Predictions of a model fitted to DFT for known or invented materials (not calculations).

ML-r2SCAN gives the Al16WGe15O48 (110) surface [P312, trigonal] a surface energy σ of 1.36 J m⁻².
ML-r²SCAN+rVV10 with HSE06 band edges gives P42/mnm MgH2(100) on Cc Ga2Se3(010) a VBM of MgH2 relative to Ga2Se3 of -1.87 eV.
ML-r2SCAN gives the Sc2PtSb (010) surface [Amm2, orthorhombic] a surface energy σ of 1.00 J m⁻².
ML-r2SCAN predicts that NbTaTi [Imma, orthorhombic] has a heat of formation of 0.08 eV atom⁻¹.